formula  symmetry  system  method  remark  result
Pt5ZnGe  P4/mmm  (111) facet  ML-DFT (r2SCAN)  -  work function Φ 5.11 eV
amorphous Al0.6Nd0.4O1.5 on SiGe  -  -  ML-r2SCAN with hybrid band edges  a learned potential made the glass; this method failed a lab check; 4f levels left out  conduction band offset Ec(Al0.6Nd0.4O1.5) − Ec(SiGe) 2.30 eV
interface of Si0.8125Ge0.09375Sn0.09375 with Sn, (001) orientation, at the in-plane lattice constant of GaAs  -  -  ML-HSE06+SOC  this method failed a lab check  valence band offset Ev(Si0.8125Ge0.09375Sn0.09375) − Ev(Sn) -0.55 eV
PrMg2(110) on MgMoN2(0001)  -  -  ML-r2SCAN+rVV10 with HSE06 band edges  this method failed a lab check; 4f levels left out  n-type barrier height 1.20 eV
CuSnO3  Pmma  neutral Cu vacancy, Cu-rich  ML-r2SCAN+rVV10  -  defect formation enthalpy ΔHf 3.20 eV
interface of Zn0.875Hg0.125Te with GaSb, (001) orientation, at the in-plane lattice constant of InP  -  -  ML-HSE06+SOC  this method failed a lab check  conduction band offset Ec(GaSb) − Ec(Hg0.125Zn0.875Te) -0.30 eV
BaMg3ZnRuRhO10  Cmcm  -  ML-hybrid DFT (HSE06)  -  electronic contribution to the dielectric constant 6.96
R3m MoS2(0001) on C2/m Ga2O3(100)  -  -  ML-r2SCAN+rVV10 with HSE06 band edges  -  valence band offset Ev(MoS2) − Ev(Ga2O3) 2.35 eV